ML estimates (not calculations):

With ML-r²SCAN+rVV10, we obtain for Na(110)/ZrN(110) (remark: this method failed a lab check) an ideal work of separation of 1.48 J/m². Calculations on TiAl(101) on ZnWO4(010) (wolframite structure) with ML-r²SCAN+rVV10 (remark: this method failed a lab check) yield an ideal work of separation of 1.75 J/m². Calculations on Ir(111)/Mo-terminated Mo2B(001) with ML-r²SCAN+rVV10 (remark: this method failed a lab check) yield an ideal work of separation of 6.03 J/m². With ML-r²SCAN+rVV10, we obtain for Tl(0001)/HfN(001) (remark: this method failed a lab check) an ideal work of separation of 1.33 J/m².